Estimates for ideal, clean interfaces

Calculations on Mg (101̄0) on 6H SiC (101̄0) with ML-r2SCAN+rVV10 (remark: this method failed a lab check: work of separation) yield a work of separation of 2.92 J m⁻².